Neural-network predictions for known or invented materials:

We ran ML-r²SCAN+rVV10 on InGaBi2 (P4/nmm, no. 129) and found that its volume is 28.7 Å³/atom. When SrMgSe2 (Pmn21) is calculated with ML-DFT (r2SCAN), the volume is 27.8 Å³/atom. When Sr3La6AgAs5Pt3 (P4mm, no. 99) is calculated with ML-DFT (r2SCAN), the volume is 27.7 Å³/atom. When ScInC2 (P-3, no. 147) is calculated with ML-DFT (r2SCAN), the volume is 14.6 Å³/atom. When HfPdZnAl (P4mm, no. 99) is calculated with ML-DFT (r2SCAN), the volume is 15.9 Å³/atom. We ran ML-r²SCAN+rVV10 on Cs4HgP2S8 (P-1) and found that its volume is 31.0 Å³/atom. We ran ML-r²SCAN+U on Ca4Rh3O3(BO3)3(SeO3) (P63, no. 173) and found that its volume is 11.9 Å³/atom. When V2W2Pt (I4/mmm, no. 139) is calculated with ML-DFT (r2SCAN), the volume is 14.6 Å³/atom.